ML-r2SCAN gives LaSi2NiRh3W (R-3m) a modulus of rigidity (G) of 74 GPa.

ML-r2SCAN predicts that YW2Mg4 (I4/mmm) has a modulus of rigidity (G) of 49 GPa.

ML-r2SCAN gives RbPd2 (Cmcm) a modulus of rigidity (G) of 20 GPa.

ML-r2SCAN gives MnPd5Al (P4/mmm) a modulus of rigidity (G) of 53 GPa.

ML-r2SCAN gives US2O9 (P-1) a modulus of rigidity (G) of 14 GPa.

ML-r2SCAN predicts that Y2CoIn3Ga4 (P-62m) has a modulus of rigidity (G) of 36 GPa.

ML-r2SCAN predicts that Mo2SbS2 (P21/m) has a modulus of rigidity (G) of 53 GPa.

ML-r2SCAN gives Sr2YBiO6 (R-3) a modulus of rigidity (G) of 62 GPa.

ML-r2SCAN+rVV10 gives AgPr3Te2Se3 (P1) a modulus of rigidity (G) of 29 GPa.

ML-r2SCAN predicts that SrCrFeP2 (P2/m) has a modulus of rigidity (G) of 42 GPa.

ML-r2SCAN gives K7CoTa8O24 (P4mm) a modulus of rigidity (G) of 120 GPa.

ML-r2SCAN predicts that Ca6HfS8 (Fm-3m) has a modulus of rigidity (G) of 39 GPa.